SrLiScF6 (space group P-31c)
functional: ML-r²SCAN
effective mass of holes: 16.9 mₑ